Surrogate-model predictions

Task: estimate the estimated r2SCAN+rVV10 result for a film of AlGaAs2 (100) [zincblende (110)] on Ag2GeS3 (100).
Answer: work of separation 0.5 J/m²

Task: estimate the estimated r2SCAN+rVV10 result for a film of YPt2 (100) on ZrSe3 (001) (remark: this method failed a lab check: work of separation).
Answer: work of separation 1.49 J/m²